Estimated by a model fitted to DFT

ML-estimated r2SCAN+rVV10 gives TbMg (100) on top of MgGeP₂ (001) (remark: this method failed a lab check: work of separation) a W_sep of 2.9 J/m2. ML-estimated r2SCAN+rVV10 predicts that the Pd₂Si (112̄1)–Tl (0001) interface (remark: this method has passed no lab check, and failed one on pairs that react) has a W_sep of 1.5 J/m2.